Formula, Space group, Method, Crystal binding energy relative to isolated atoms [eV/atom]
rhombohedral Ca2Fe17, R-3m, ML-r2SCAN meta-GGA, 4.28